Machine-learning estimates, not calculations

{"compound": "P42/nmc ZrO2(001) on Pbcn BiVO4(010)", "method": "ML-r2SCAN+rVV10", "work of separation W_sep [J/m^2]": 2.14}
{"compound": "P63/mmc Pm(0001) on R-3m Ti8C5(0001)", "method": "ML-r2SCAN+rVV10", "work of separation W_sep [J/m^2]": 3.36}